| crystal | method | remark | result |
|---|---|---|---|
| amorphous As81Mg12Ti7 oxide | an ML model of a learned potential | - | density 3.54 g/cm³ |
| amorphous As84Sc16 oxynitride with 9% N | ML-r2SCAN | a learned potential made the glass | energy of formation -1.96 eV per atom |